Surrogate-model predictions

| Formula | Theory | Interface separation energy [J/m2] |
|---|---|---|
| tetragonal WSi2(101) on top of tetragonal Zr2Si(211) | ML-predicted r²SCAN+rVV10 | 3.68 |